Machine-learning estimates for real and hypothetical materials (not simulated directly).

Within ML-r²SCAN+rVV10, amorphous 63.4TiO2–22Nb2O5–14.6SiO2 (mol%) (remark: a learned potential made the glass) is found to have a Young's modulus of 90 GPa. N vacancy in B3AlN4 (Cm) was studied in ML-DD-RSH-CAM (remark: further charges may be stable), where its transition level above valence band (+1/0) equals 4.8 eV. Within ML-r²SCAN+rVV10, Ti2AuAg3Tl4Te8 (P222, No. 16) is found to have a bulk modulus of 28 GPa. LaCeH2Cl4 (P3m1) was studied in ML-hybrid DFT (HSE06), where its predicted band gap equals 4.1 eV.